Formula & Theory & Remark & Energy of formation [eV per atom] \\
\hline
amorphous Ge22Sb28Ag21S29 & ML-r²SCAN+rVV10 & a learned potential made the glass & -0.02 \\
amorphous Ti–C–H (19 at.% Ti, 69 at.% C and 12 at.% H, ρ = 2.384 g/cm³) & ML-r²SCAN+rVV10 & a learned potential made the glass & 0.13 \\
amorphous Mo53Si25Hf16Ti6 oxide & ML-r²SCAN+rVV10 & a learned potential made the glass & -2.71 \\
amorphous Al-Si-Sc-O-N (cation ratio Al:Si:Sc = 46:32:22, N/(N+O) = 0.2) & ML-r²SCAN+rVV10 & a learned potential made the glass & -2.84 \\
amorphous Fe–Ni–B (86 at.% Fe, 2 at.% Ni and 12 at.% B) & ML-r2SCAN & a learned potential made the glass & 0.08 \\
amorphous Fe–Mg–Zr–Ga (54 at.% Fe, 16 at.% Mg, 16 at.% Zr and 14 at.% Ga) & ML-r2SCAN & a learned potential made the glass & 0.03 \\
amorphous Al5Se3Te92 & ML-r²SCAN+rVV10 & a learned potential made the glass & 0.07 \\
amorphous S8Ge11Se74Te7 & ML-r²SCAN+rVV10 & a learned potential made the glass & 0.00 \\
amorphous hafnium titanium zirconium oxide (Ti/(Hf+Ti+Zr) = 0.3, Zr/(Hf+Ti+Zr) = 0.16) & ML-r²SCAN+rVV10 & a learned potential made the glass & -3.60 \\
amorphous W12Se54Te34 & ML-r²SCAN+rVV10 & a learned potential made the glass & -0.08 \\
amorphous Ta–N–H (17 at.% Ta, 32 at.% N and 51 at.% H, ρ = 2.188 g/cm³) & ML-r²SCAN+rVV10 & a learned potential made the glass & -0.64 \\
amorphous Ge:H (56 at.% H, ρ = 2.145 g/cm³) & ML-r²SCAN+rVV10 & a learned potential made the glass & 0.28 \\
amorphous Ti–Co–B (67 at.% Ti, 18 at.% Co and 15 at.% B) & ML-r2SCAN & a learned potential made the glass & -0.17 \\
amorphous Ge–Si–Se (19 at.% Ge, 31 at.% Si and 50 at.% Se) & ML-r²SCAN+rVV10 & a learned potential made the glass & -0.20 \\
amorphous Al$_{0.75}$Si$_{0.1}$Ba$_{0.09}$Sr$_{0.06}$O$_x$ & ML-r²SCAN+rVV10 & a learned potential made the glass & -3.24 \\
amorphous C:H (4 at.% H, ρ = 2.375 g/cm³) & ML-r²SCAN+rVV10 & a learned potential made the glass & 0.57 \\
amorphous Bi$_{0.51}$Te$_{0.49}$O$_x$ & ML-r²SCAN+rVV10 & a learned potential made the glass & -1.24 \\
amorphous Sn66In20Zn14 oxide & ML-r²SCAN+rVV10 & a learned potential made the glass & -1.73 \\
amorphous Zn$_{0.65}$La$_{0.32}$Zr$_{0.03}$O$_x$ & ML-r²SCAN+rVV10 & a learned potential made the glass & -2.39 \\
amorphous Si$_{0.68}$Y$_{0.23}$Ca$_{0.09}$O$_x$ & ML-r²SCAN+rVV10 & a learned potential made the glass & -3.21 \\
amorphous Al-Sr-Hf-O-N (cation ratio Al:Sr:Hf = 55:27:18, N/(N+O) = 0.43) & ML-r²SCAN+rVV10 & a learned potential made the glass & -2.46 \\
amorphous Ta$_{0.72}$Sr$_{0.17}$Zr$_{0.11}$O$_x$ & ML-r²SCAN+rVV10 & a learned potential made the glass & -3.18 \\
amorphous Fe–Si–B (57 at.% Fe, 27 at.% Si and 16 at.% B) & ML-r2SCAN & a learned potential made the glass & -0.05 \\
amorphous Ti–B (82 at.% Ti and 18 at.% B) & ML-r2SCAN & a learned potential made the glass & -0.11 \\